These calculated values have been blurred a little, so none is exact.

Next is diffusion of the C_{O}-V_{O} complex in wurtzite BeO (P6₃mc, q = 0), where approximate r²SCAN puts the maximum saddle-point energy of jumps in which the solute moves at 1.22 eV.
With exchange and correlation described by approximate r²SCAN, the E_seg (relative to bulk In₀.₅Ga₀.₅As) for Bi in place of As or P at the interface of In0.5Ga0.5As on InP(001) (1.43×10¹⁴ per cm²) is about 0.1 eV.
Based on approximate r²SCAN, the grain-boundary segregation free energy ΔG_seg for Al in Ta at 800 K is estimated at -0.95 eV.
The predicted energy of segregation from the bulk for sample 22 of the contact of amorphous Ti₀.₅₀(Si,Ge)0.50 on Si₀.₅Ge₀.₅ with Ge replaced by P at plane 4, site 3 (2 Ge and 2 Si neighbours), using approximate HSE06 + SOC, is -0.30 eV.
The approximate r²SCAN data give the impurity-induced band-offset change (Ge minus Si) for Sn replacing Ge or Si at the interface between Ge and the Si(110) substrate (1.59×10¹⁴ atoms/cm²) as 0.0 eV.
